Machine-learning estimates, not calculations

compound  space group  case  theory  result
wurtzite GaN  P63mc, hexagonal  complex of Ga-site W and interstitial C  ML-estimated DFT-HSE06  association energy (W_Ga• + C_i× -> (W_Ga–C_i)•, isolated defects minus complex) 1.67 eV
alpha-Al2O3  R-3c, rhombohedral  complex of Al-site Si and interstitial Ni  ML-DFT-HSE06  association energy (Si_Al• + Ni_i•• -> (Si_Al–Ni_i)•••, isolated defects minus complex) -0.76 eV
monoclinic ZrO2  -  complex of Zr-site Ba and Zr-site La  ML-predicted DFT-HSE06  association energy (Ba_Zr′′ + La_Zr′ -> (Ba_Zr–La_Zr)′′′, isolated defects minus complex) -0.09 eV
wurtzite AlN  P63mc  Ca on Al's site next to Mn on Al's site  ML-predicted DFT-HSE06  association energy (p-type limit, EF = Ev, isolated defects minus complex) -0.09 eV
monoclinic HfO2  P21/c, monoclinic  complex of Hf-site B and O-site N  ML-estimated DFT-HSE06  association energy (B_Hf• + N_O•••• -> (B_Hf–N_O)•••••, isolated defects minus complex) 3.77 eV
zinc-blende CdTe  -  complex of Cd-site Al and a Cd vacancy defect  estimated DFT-HSE06  association energy (Al_Cd• + Vac_Cd× -> (Al_Cd–Vac_Cd)•, isolated defects minus complex) 0.23 eV
zinc-blende GaAs  F-43m  F on As's site next to In on Ga's site  ML-predicted DFT-HSE06  association energy (neutral pair from neutral constituents, isolated defects minus complex) 0.62 eV
diamond cubic Si  Fd-3m  Pd on Si's site next to interstitial Co  surrogate DFT-HSE06  association energy (neutral pair from neutral constituents, isolated defects minus complex) 1.2 eV
c-BN  -  complex of B-site Ta and interstitial C  ML-DFT-HSE06  association energy (Ta_B•• + C_i× -> (Ta_B–C_i)••, isolated defects minus complex) 1.24 eV
InGaZnO4  P2/m, monoclinic  complex of O-site S and O-site Se, ordered alloy  ML-estimated DFT-HSE06  association energy (neutral pair from neutral constituents, isolated defects minus complex) 0.18 eV
zinc-blende Si0.5Ge0.5  -  complex of a Ge vacancy defect and interstitial N, ordered alloy  surrogate DFT-HSE06  association energy (p-type limit, EF = Ev, isolated defects minus complex) 2.55 eV
zircon (ZrSiO4)  -  complex of Si-site Li and Zr-site Ti  surrogate DFT-HSE06  association energy (Li_Si′′′ + Ti_Zr× -> (Li_Si–Ti_Zr)′′′, isolated defects minus complex) 0.58 eV
ZnTe  F-43m, cubic  complex of Zn-site Ga and a Te vacancy defect  estimated DFT-HSE06  association energy (Ga_Zn′ + Vac_Te× -> (Ga_Zn–Vac_Te)′, isolated defects minus complex) 0.68 eV
diamond-cubic Ge  Fd-3m, cubic  complex of substitutional C and substitutional Pd  ML-predicted DFT-HSE06  association energy (C_Ge× + Pd_Ge× -> (C_Ge–Pd_Ge)×, isolated defects minus complex) 0.46 eV
tungstenite (WS2)  P63/mmc, hexagonal  complex of W-site Re and W-site Si  ML-predicted DFT-HSE06  association energy (Re_W• + Si_W′′ -> (Re_W–Si_W)′, isolated defects minus complex) 0.96 eV
cubic Y2O3  -  complex of Y-site Be and O-site S  ML-DFT-HSE06  association energy (neutral pair from neutral constituents, isolated defects minus complex) 2.08 eV
α-quartz SiO2  P3221  Sr on Si's site next to interstitial H  ML-estimated DFT-HSE06  association energy (Sr_Si′ + H_i• -> (Sr_Si–H_i)×, isolated defects minus complex) 2.88 eV
MgO  Fm-3m, cubic  complex of a Mg vacancy defect and interstitial C  estimated DFT-HSE06  association energy (Vac_Mg′′ + C_i′ -> (Vac_Mg–C_i)′′′, isolated defects minus complex) 0 eV
zircon-type HfSiO4  -  complex of O-site C and a Si-on-Hf antisite defect  ML-DFT-HSE06  association energy (C_O′′ + Si_Hf× -> (C_O–Si_Hf)′′, isolated defects minus complex) 1.57 eV
rutile SnO2  -  complex of Sn-site Lu and Sn-site P  ML-estimated DFT-HSE06  association energy (n-type limit, EF = Ec, isolated defects minus complex) 0.84 eV
beta-Ga2O3  -  complex of interstitial H and interstitial Mn  surrogate DFT-HSE06  association energy (H_i• + Mn_i× -> (H_i–Mn_i)•, isolated defects minus complex) 0.23 eV
molybdenite (MoS2)  P63/mmc, hexagonal  complex of S-site O and interstitial Cr  ML-predicted DFT-HSE06  association energy (n-type limit, EF = Ec, isolated defects minus complex) 0.2 eV
4H-SiC  P63mc  vacancy of C next to interstitial Co  ML-estimated DFT-HSE06  association energy (Vac_C′ + Co_i× -> (Vac_C–Co_i)′, isolated defects minus complex) 3.33 eV
cubic BAs  F-43m  K on B's site next to Sc on B's site  ML-DFT-HSE06  association energy (p-type limit, EF = Ev, isolated defects minus complex) 0.58 eV
zinc-blende AlAs  F-43m, cubic  complex of Al-site La and interstitial Fe  surrogate DFT-HSE06  association energy (La_Al× + Fe_i× -> (La_Al–Fe_i)×, isolated defects minus complex) 0.21 eV
CuAu-I ordered In0.5Ga0.5As  -  complex of As-site C and Ga-site Nb, ordered alloy  ML-estimated DFT-HSE06  association energy (C_As′ + Nb_Ga•• -> (C_As–Nb_Ga)•, isolated defects minus complex) 0.72 eV
β-Si3N4  -  complex of Si-site Ca and interstitial O  estimated DFT-HSE06  association energy (Ca_Si′ + O_i× -> (Ca_Si–O_i)′, isolated defects minus complex) 1.37 eV
CaF2  Fm-3m  Cu on Ca's site next to In on Ca's site  ML-predicted DFT-HSE06  association energy (Cu_Ca× + In_Ca• -> (Cu_Ca–In_Ca)•, isolated defects minus complex) 0.24 eV
2H-WSe2  P63/mmc  C on W's site next to a vacancy of W  ML-DFT-HSE06  association energy (C_W′ + Vac_W′′ -> (C_W–Vac_W)′′′, isolated defects minus complex) 0.19 eV
C  Fd-3m, cubic  complex of interstitial Na and interstitial Na  estimated DFT-HSE06  association energy (Na_i• + Na_i• + 2 e⁻ -> (Na_i–Na_i)×, isolated defects minus complex) 0.79 eV
hexagonal La2O3  P-3m1  As on La's site next to Si on La's site  estimated DFT-HSE06  association energy (As_La′′′′ + Si_La• -> (As_La–Si_La)′′′, isolated defects minus complex) 1.04 eV
c-In2O3  -  complex of In-site Ga and In-site K  surrogate DFT-HSE06  association energy (EF = Ev + Eg/2, isolated defects minus complex) 0.36 eV